{"compound": "Sr2Be3Sc2Sm2O11", "space_group": "#119", "method": "ML-DD-r²SCANH with spin-orbit coupling", "remark": "4f levels left out", "predicted band gap [eV]": 6.1}
{"compound": "SrMg2S3", "space_group": "#164", "method": "ML-HSE06 hybrid DFT", "predicted band gap [eV]": 3.5}
{"compound": "Ba3Al3P5", "space_group": "#167", "method": "ML-HSE06 hybrid DFT", "predicted band gap [eV]": 2.2}
{"compound": "CsIBr4", "space_group": "#15", "method": "ML-HSE06 hybrid DFT", "predicted band gap [eV]": 2.9}
{"compound": "K2Fe2O(PO4)2", "space_group": "Pnma", "method": "ML-HSE06 hybrid DFT", "predicted band gap [eV]": 3.5}
{"compound": "ordered Ba0.5Ca0.5Si2", "space_group": "#62", "method": "ML-HSE06 hybrid DFT", "predicted band gap [eV]": 1.1}
{"compound": "CaLaCuMnO6", "space_group": "Pc", "method": "ML-HSE06 hybrid DFT", "predicted band gap [eV]": 1.7}
{"compound": "LiBaMn4O8", "space_group": "#1", "method": "ML-HSE06 hybrid DFT", "predicted band gap [eV]": 2.4}